All results below come from a machine-learned surrogate that estimates what the named method would give; none is a calculation or measurement. Some random noise has been added.

For the neutral complex binding energy of one Al atom in place of a host Ge atom immediately neighbouring the Pd_i defect in germanium, ML-HSE06 yields 1.03 eV.
The ML-HSE06 prediction for the defect-pair binding energy (all species neutral, positive for attraction) of the nearest-neighbour pair of a single Ga atom replacing Ge and a single Ni interstitial in SiGe (F-43m) is about 1.23 eV.
The relaxed work of separation (impurity left on the energetically preferred surface) that ML-r2SCAN assigns to the Cr(110)-on-Ta2C(0001) (anti-CdI2 structure) interface carrying 3.3e14 atoms/cm² of H (remark: not checked against measurements) is 5.2 J/m2.
In the ML-HSE06 description of the Sb_Se substitutional defect and an extra Mn atom on the monolayer side by side in monolayer MoSe2, the complex binding energy (sum of the two neutral formation energies minus that of the neutral pair) is 0.6 eV.
ML-r2SCAN predicts the interfacial dopant segregation energy for Be on the Si sublattice at the interface between Ni2Si and SiGe(110) (remark: an idealized interface) to be -1.01 eV.
The ML-r2SCAN functional places the segregation energy for N substituting for Si in the interfacial region of Ca5Ge3 (relaxed from COD 1525750)/Si(110) (remark: an idealized interface) at -3.0 eV.
Entry for In at a site normally held by Ge at the Zr (hcp)/Ge(111) interface (remark: an idealized interface): ML-r2SCAN bulk-to-interface segregation energy = -0.93 eV.
Note that the ML-r2SCAN interfacial work of separation (both surfaces relaxed, impurity retained by the one that binds it more strongly) for Sn(100) on Co2Si-type Ni2Si(210) with 12.1 B atoms per square nanometre trapped beneath the film (remark: not checked against measurements) is about 0.8 J/m2.
With ML-r2SCAN, the segregation energy (minimum dopant energy over interface sites minus its energy within the semiconductor) for Ga at a site normally held by Si at the Si(111) face beneath a layer of Sc5Si3 (Mn5Si3 type) (remark: an idealized interface) is -0.75 eV.
The table lists the ML-HSE06 neutral binding energy (referenced to the two isolated neutral defects, positive if pairing is favoured) for an extra vanadium atom between lattice sites as a nearest neighbour of N occupying one As site in zinc-blende AlAs as 1.0 eV.
Within ML-r2SCAN, the dopant segregation energy for one Zn atom in an interstitial position at the interface between WSi2 and Si(001) (remark: an idealized interface) comes to -2.7 eV.
